Rough figures, taken from calculations and perturbed at random

monoclinic ZrO2, vacancy–H defect pair (V_O–H_i); approximate HSE06 (remark: the atom fills the vacancy); transition level above valence band (+3/+1): 2.17 eV
4H-SiC, Ga–Ga defect pair (GaSi–GaSi); approximate HSE06; transition level above valence band (-1/-2): 1.31 eV
hafnon (HfSiO4), La–Si defect pair (LaHf–SiHf); approximate HSE06; transition level above valence band (0/-1): 0.9 eV
HfO2 in Pca21, Sr on Hf's site next to Ti on Hf's site; approximate HSE06 (remark: the host may rearrange around Sr_Hf–Ti_Hf(+2); the host may rearrange around Sr_Hf–Ti_Hf(+1)); transition level above valence band (+2/+1): 0.53 eV
alpha-Al2O3, C–Cl defect pair (CAl–ClO); approximate HSE06 (remark: C_Al–Cl_O(-2) can rearrange into a lower defect; C_Al–Cl_O(-2) has rearranged away from the named sites; C_Al–Cl_O can rearrange into a lower defect); transition level above valence band (0/-2): 5.22 eV
bixbyite In2O3, N–F defect pair (N_O–F_i); approximate HSE06 (remark: N_O–F_i(+4) can rearrange into a lower defect; N_O–F_i(+4) may not be converged; N_O–F_i(+3) can rearrange into a lower defect; N_O–F_i(+3) is lower with its parts further apart; N_O–F_i can rearrange into a lower defect); transition level above valence band (+4/+3): 0.61 eV
rutile SnO2 in P4_2/mnm, Ga–Ta defect pair (GaSn–TaSn); approximate HSE06; transition level above valence band (+1/0): -0.04 eV
zinc-blende AlAs, Be–Be defect pair (BeAl–BeAl); approximate HSE06; transition level above valence band (-1/-2): 0.66 eV